According to ML-r2SCAN+rVV10, a two-layer HfTe3 slab (remark: this method failed a lab check) has a work of separation of 0.381 J/m².
At the ML-r2SCAN+rVV10 level, a two-layer BiCl4 slab (remark: this method failed a lab check) shows a work of separation of 0.207 J/m².
At the ML-r2SCAN+rVV10 level, a two-layer Ta4Co2PdSe12 slab (remark: this method failed a lab check) shows a work of separation of 0.340 J/m².
According to ML-r2SCAN+rVV10, bilayer CdBr2 (remark: this method failed a lab check) has a work of separation of 0.185 J/m².
According to ML-r2SCAN+rVV10, a two-layer MgAsSe3 slab (remark: this method failed a lab check) has a work of separation of 0.242 J/m².
According to ML-r2SCAN+rVV10, a two-layer SnZrPH3O3 slab (remark: this method failed a lab check) has a work of separation of 0.340 J/m².
At the ML-r2SCAN+rVV10 level, a two-layer ZrTeS slab (remark: this method failed a lab check) shows a work of separation of 0.283 J/m².
According to ML-r2SCAN+rVV10, a two-layer PbAs2Se4 slab (remark: this method failed a lab check) has a work of separation of 0.323 J/m².
According to ML-r2SCAN+rVV10, bilayer Sr2CuO2Br2 (remark: this method failed a lab check) has a work of separation of 0.297 J/m².
At the ML-r2SCAN+rVV10 level, a two-layer Au2Pd3Se5 slab (remark: this method failed a lab check) shows a work of separation of 0.484 J/m².
According to ML-r2SCAN+rVV10, a two-layer PbS2 slab (remark: this method failed a lab check) has a work of separation of 0.324 J/m².
At the ML-r2SCAN+rVV10 level, a two-layer TaNiTe5 slab (remark: this method failed a lab check) shows a work of separation of 0.347 J/m².
According to ML-r2SCAN+rVV10, bilayer MnAsSe3 (remark: this method failed a lab check) has a work of separation of 0.287 J/m².
According to ML-r2SCAN+rVV10, bilayer LiSbO2 (remark: this method failed a lab check) has a work of separation of 0.275 J/m².
According to ML-r2SCAN+rVV10, a two-layer MnBi2Se4 slab (remark: this method failed a lab check) has a work of separation of 0.296 J/m².
According to ML-r2SCAN+rVV10, bilayer Mg(OH)2 (remark: this method failed a lab check) has a work of separation of 0.553 J/m².
According to ML-r2SCAN+rVV10, a two-layer SnI2 slab (remark: this method failed a lab check) has a work of separation of 0.186 J/m².
According to ML-r2SCAN+rVV10, a two-layer OsF4 slab (remark: this method failed a lab check) has a work of separation of 0.327 J/m².
According to ML-r2SCAN+rVV10, a two-layer Nb2AgS4 slab (remark: this method failed a lab check) has a work of separation of 0.406 J/m².
According to ML-r2SCAN+rVV10, bilayer RbHg5Cl11 (remark: this method failed a lab check) has a work of separation of 0.374 J/m².
At the ML-r2SCAN+rVV10 level, a two-layer GaRhCl4 slab (remark: this method failed a lab check) shows a work of separation of 0.209 J/m².
At the ML-r2SCAN+rVV10 level, a two-layer InAsSe4 slab (remark: this method failed a lab check) shows a work of separation of 0.257 J/m².
At the ML-r2SCAN+rVV10 level, a two-layer ScI3 slab (remark: this method failed a lab check) shows a work of separation of 0.188 J/m².
According to ML-r2SCAN+rVV10, a two-layer PbSb2S4 slab (remark: this method failed a lab check) has a work of separation of 0.290 J/m².
At the ML-r2SCAN+rVV10 level, a two-layer MgCu3Cl2(OH)6 slab (remark: this method failed a lab check) shows a work of separation of 0.740 J/m².
At the ML-r2SCAN+rVV10 level, bilayer MnGe2S4 (remark: this method failed a lab check) shows a work of separation of 0.317 J/m².
According to ML-r2SCAN+rVV10, a two-layer ZnTeO3(H2O) slab (remark: this method failed a lab check) has a work of separation of 0.382 J/m².
According to ML-r2SCAN+rVV10, bilayer CrAgP2Se6 (remark: this method failed a lab check) has a work of separation of 0.262 J/m².
At the ML-r2SCAN+rVV10 level, a two-layer GaP2Se7 slab (remark: this method failed a lab check) shows a work of separation of 0.249 J/m².
At the ML-r2SCAN+rVV10 level, bilayer Cu(OFr)2(Fr2O) (remark: this method failed a lab check) shows a work of separation of 0.357 J/m².
At the ML-r2SCAN+rVV10 level, a two-layer Pd2TlS3 slab (remark: this method failed a lab check) shows a work of separation of 0.501 J/m².
At the ML-r2SCAN+rVV10 level, a two-layer LaPtI slab (remark: this method failed a lab check) shows a work of separation of 0.252 J/m².